Surrogate-model predictions

crystal  functional  remark  work of separation [J/m²]
I4$_{1}$md NbP(001) on top of Fm$\bar{3}$m VN(100)  surrogate r2SCAN+rVV10  -  3.21
P$\bar{4}$m2 HgCdTe$_{2}$(100) [zincblende (110)] on top of P$\bar{3}$m1 Sm$_{2}$O$_{2}$Se(01$\bar{1}$1)  surrogate r2SCAN+rVV10  -  0.31
Pnma PtGe(101) on top of Pmmn CuTe(001)  surrogate r2SCAN+rVV10  -  0.76
Fd$\bar{3}$m ZrMo$_{2}$(100) on top of P6$_{3}$mc BeO(10$\bar{1}$0)  surrogate r2SCAN+rVV10  this method failed a lab check: work of separation  1.32
P$\bar{3}$m1 TiSe$_{2}$(0001) on top of Pm$\bar{3}$m HfIr$_{3}$(111)  surrogate r2SCAN+rVV10  -  1.81
P6$_{3}$/mmc Lu(10$\bar{1}$1) on top of Fm$\bar{3}$m NaH(100)  surrogate r2SCAN+rVV10  this method failed a lab check: work of separation  1.1
Pbam Ru$_{5}$Si$_{3}$(010) on top of P$\bar{3}$m1 Rb$_{2}$PtC$_{2}$(10$\bar{1}$0)  surrogate r2SCAN+rVV10  this method failed a lab check: work of separation  0.75
R$\bar{3}$m NaHF$_{2}$(11$\bar{2}$0) on top of Pbcm TlF(100)  surrogate r2SCAN+rVV10  -  0.26
R-3m Bi(0001) on P63/mmc SrAgP(10-12)  surrogate r2SCAN+rVV10  this method failed a lab check: work of separation  0.64
Fm-3m Au(100) on P42/mnm MgH2(100)  surrogate r2SCAN+rVV10  this method failed a lab check: work of separation  1.55
I-42d CuInSe2(110) on I-42m Cu2ZnSiTe4(110)  surrogate r2SCAN+rVV10  -  0.75
P63/mmc MoSe2(0001) on Fm-3m CaS(100)  surrogate r2SCAN+rVV10  -  0.35